Estimates for ideal, clean interfaces

Fd-3m Co3O4(111) on P63/mmc MoS2(0001) by ML-estimated r²SCAN+rVV10 -> work of separation (WoS) 0.9 J m-2